monoclinic Ge8Te9Mo2Se13 (space group Cm) was studied in ML-r2SCAN and r2SCAN+rVV10, where its static permittivity equals 11.